Estimated by a model fitted to DFT

polar orthorhombic HfO2, Re occupying one Hf site with the Mg_Hf substitutional defect as its nearest neighbour / ML-estimated HSE06 (remark: shallow levels aren't counted) / transition level above valence band (-4/-5) 5.51 eV